Surrogate-model predictions for real and hypothetical materials (not simulated directly).

ML-r2SCAN+rVV10, averaged at 300 K gives orthorhombic Sr<sub>2</sub>CaGe<sub>3</sub>O<sub>9</sub> [Cmmm] a direction-averaged hole mass of 1.96 mₑ.